# ML estimates for possibly hypothetical materials

| crystal | space group | theory | remark | predicted VBM–CBM gap [eV] |
|---|---|---|---|---|
| tetragonal CsTlSO$_4$ | I-4 | ML-DFT-HSE06 | - | 5.47 |
| tetragonal intermetallic Ba$_5$Bi$_2$ | P-42$_1$c | ML-DFT-HSE06 | - | 0.00 |
| orthorhombic CaCuScSe$_3$ (calcium copper scandium selenide) | P2$_1$2$_1$2 | ML-DFT-HSE06 | - | 1.53 |
| orthorhombic Cs$_2$Zn$_3$SiAs$_4$ | C222 | ML-DFT-HSE06 | - | 0.81 |
| triclinic Na$_2$MgTl$_2$CdBr$_{12}$ | P-1 | ML-DFT-HSE06 | - | 2.33 |
| monoclinic Na$_2$AgCeBr$_6$ (sodium silver cerium bromide) | C2 | ML-DFT-HSE06 | - | 4.29 |
| rhombohedral La$_4$MnIr$_3$O$_{14}$ (lanthanum manganese iridium oxide) | R-3m | ML-DFT-HSE06 | - | 0.16 |
| TaNbO5 | P4/n | ML-DD-RSH-CAM | - | 5.59 |
| tetragonal PrBi$_2$O$_4$I | P4/mmm | ML-GW (G₀W₀@r2SCAN) | 4f levels left out | 2.40 |
| monoclinic CaBiCuS$_3$ (calcium bismuth copper sulfide) | P2$_1$/m | ML-DFT-HSE06 | - | 1.85 |
| orthorhombic Cs$_2$Be$_3$S$_4$ (cesium beryllium sulfide) | Ibam | ML-DFT-HSE06 | - | 4.27 |
| rhombohedral RbBa$_3$TaO$_6$ (rubidium barium tantalum oxide) | R-3c | ML-DFT-HSE06 | - | 4.85 |
| monoclinic Be$_3$Ga$_8$Te$_9$Se$_6$ | P2$_1$ | ML-DFT-HSE06 | - | 1.98 |
| aragonite-type lanthanum orthoborate | - | ML-DFT-HSE06 | - | 6.62 |
| rhombohedral sodium metaniobate (NaNbO$_3$) | R-3 | ML-DFT-HSE06 | - | 5.75 |
| monoclinic Li$_2$CaF$_4$ (lithium calcium fluoride) | P2$_1$/c | ML-DFT-HSE06 | - | 9.75 |
| rhombohedral SrMgSn$_2$O$_6$ (strontium magnesium tin oxide) | R3 | ML-DFT-HSE06 | - | 4.10 |
| monoclinic PrMg$_2$B$_2$HSO$_{10}$ | P2$_1$/c | ML-DFT-HSE06 | 4f levels left out | 7.30 |
| monoclinic C$_{12}$H$_{14}$CaN$_2$O$_8$ | C2/m | ML-HSEsol | - | 4.11 |
| tetragonal Y$_2$TaCrB$_9$ (yttrium tantalum chromium boride) | P-4m2 | ML-DFT-HSE06 | - | 0.00 |
| tetragonal Rb$_2$Sr$_6$O$_7$ (rubidium strontium oxide) | P4$_2$/mnm | ML-DFT-HSE06 | - | 3.39 |
| CaY2Ag2O5 | Immm | ML-DFT-HSE06 | - | 2.88 |
| monoclinic (H$_3$O)ClO$_4$ | P2$_1$/c | ML-DFT-HSE06 | - | 8.08 |
| orthorhombic CuHg$_2$AlTe$_4$ (copper mercury aluminum telluride) | Pmn2$_1$ | ML-DFT-HSE06 | - | 1.04 |
| monoclinic KBaLaTi$_2$ReO$_9$ | Cm | ML-DFT-HSE06 | - | 1.41 |
| triclinic KNp$_2$Br$_8$ (potassium neptunium bromide) | P-1 | ML-DFT-HSE06 | - | 0.03 |
| monoclinic Y$_4$Al$_2$O$_9$ | P2$_1$/c | ML-G0W0 with spin-orbit coupling | - | 6.82 |
| monoclinic CsZr$_2$TlP$_2$SeO$_{14}$ | C2 | ML-DFT-HSE06 | - | 4.67 |
| monoclinic K$_2$CeBiTe$_4$ (potassium cerium bismuth telluride) | P2/m | ML-G0W0 with spin-orbit coupling | - | 1.56 |
| ZnIn2GaSiTe7 | P-1 | ML-DFT-HSE06 | - | 1.29 |
| trigonal Sc$_3$TiSN$_4$O$_3$ | P-3m1 | ML-DFT-HSE06 | - | 0.13 |
| monoclinic H$_{34}$C$_{23}$Br$_2$N$_4$O$_7$ | P2$_1$/m | ML-DFT-HSE06 | - | 3.44 |